Output of a DFT surrogate for materials that may not exist.

Ca1 Ga1 Zn11 (space group C2/m) / ML-r2SCAN / free-carrier plasma frequency 6.0 eV
Bi2 La1 Sc4 Y1 (space group P-3m1) / ML-r2SCAN / free-carrier plasma frequency 2.2 eV
La1 Mg6 Sc1 Sn6 Y10 (space group P3m1) / ML-r2SCAN / free-carrier plasma frequency 1.9 eV
Au2 Ir4 Nb2 Ru1 Zr4 (space group P31m) / ML-r2SCAN / free-carrier plasma frequency 2.9 eV
B8 Cr3 Mo3 Si1 Zr1 (space group P1) / ML-r2SCAN / free-carrier plasma frequency 2.0 eV
Cr4 Ti1 W1 (space group F-43m) / ML-r2SCAN / free-carrier plasma frequency 4.1 eV
Au2 Ho3 Mg6 Pt6 (space group P4_2/mcm) / ML-r²SCAN, from the Fermi surface / mean intraband plasma frequency 4.3 eV
Ag2 Al1 Zn1 Zr2 (space group P4mm) / ML-r2SCAN / free-carrier plasma frequency 3.7 eV
Mg2 Ni3 Zn3 (space group C2/m) / ML-r2SCAN / free-carrier plasma frequency 5.3 eV
B1 Cu6 Na2 Se11 Sn2 (space group I-42m) / ML-r2SCAN / free-carrier plasma frequency 1.6 eV
Ga3 La2 Ni2 Sn1 (space group Cmmm) / ML-r2SCAN / free-carrier plasma frequency 3.6 eV
La1 Ni2 Ti3 (space group P4/mmm) / ML-r2SCAN / free-carrier plasma frequency 3.5 eV
Al2 Sb1 Sn1 (space group P-6m2) / ML-r2SCAN / free-carrier plasma frequency 6.2 eV
Fe6 Ga3 Nb4 P2 Zn1 (space group Pmmm) / ML-r2SCAN / free-carrier plasma frequency 1.9 eV
Cr3 Ge2 Zr1 (space group P6_3/mmc) / ML-r2SCAN / free-carrier plasma frequency 2.3 eV
Fe2 Pd5 (space group C2/m) / ML-r²SCAN, from the Fermi surface / mean intraband plasma frequency 4.8 eV
Au5 Bi2 Ga30 Sc14 Sr7 (space group Immm) / ML-r2SCAN / free-carrier plasma frequency 2.2 eV
Co1 Fe2 Pt1 (space group P4/mmm) / ML-r2SCAN / free-carrier plasma frequency 6.3 eV
Ba6 Br2 Po3 Se1 (space group C2/m) / ML-r²SCAN+rVV10 / free-carrier plasma frequency 2.8 eV
P2 Pt5 Y1 (space group Immm) / ML-r2SCAN / free-carrier plasma frequency 3.4 eV
Ru2Co12As7 (space group P-6) / ML-r2SCAN / free-carrier plasma frequency 1.6 eV
Au1 Ca5 (space group Amm2) / ML-r2SCAN / free-carrier plasma frequency 3.1 eV
Ir6 Ni4 Pt8 W3 (space group Fmmm) / ML-r2SCAN / free-carrier plasma frequency 3.5 eV
Ba2 Ga1 O3 Sc1 Sn1 (space group P4/nmm) / ML-r2SCAN / free-carrier plasma frequency 1.9 eV